KAs3I4 in P-1 was studied in ML-r2SCAN+rVV10, without spin-orbit coupling, averaged at 300 K, over all directions, where its mean hole mass equals 1.5 mₑ.
Within ML-DFT (r2SCAN), Mg2PbGeO6 in R3 is found to have a predicted band gap of 1.9 eV.
Within ML-DFT (r2SCAN), a-La2O3-B2O3 (molar ratio 86:14) (remark: a learned potential made the glass) is found to have a static dielectric constant of 25.
ZnScN in Pmma was studied in ML-DFT (r2SCAN), where its plasma frequency equals 4.0 eV.